All results below come from a machine-learned surrogate that estimates what the named method would give; none is a calculation or measurement. Some random noise has been added.

Density functional theory with surrogate HSE06 puts the pair binding energy for a complex of a single C atom replacing O and one Mo atom in place of a host Hf atom at nearest-neighbour separation in monoclinic HfO2 (remark: all defects neutral) at 2.83 eV.
For the neutral-state binding energy for the N_O substitutional defect directly beside a single Sr atom replacing Mg in MgO (Fm-3m), the surrogate HSE06 value is 0.1 eV.
The value we adopt for the surrogate r2SCAN relaxed work of adhesion of TiN(001) on Ru-ended caesium chloride-type RuSi(111) with P at 10.2 atoms per nm² where the two meet (remark: not checked against measurements) is 0.5 J/m².
Based on surrogate r2SCAN+rVV10, the relaxed work of adhesion for Ta(110) bonded to rhombohedral trifluoride-type AlF3(10-10) with an amount of C equivalent to 0.94 ML in between (remark: this method failed a lab check: a work of adhesion's change between two substrates) is estimated at 1.3 J/m².
The surrogate HSE06 data give the defect-pair binding energy (all species neutral, positive for attraction) for Y occupying one Ge site and the Mg_Si substitutional defect side by side in SiGe as about 2.06 eV.
With exchange and correlation described by surrogate HSE06, the incremental binding energy (separate cluster and interstitial minus the combined complex, all neutral) for the complex formed when an interstitial H atom joins a single Se2V defect in germanium is 1.9 eV.
For N on the Ge sublattice in the first coordination shell of an interstitial Fe atom in germanium, the surrogate HSE06 defect binding energy (pair and separate parts all uncharged, positive means bound) is 2.61 eV.
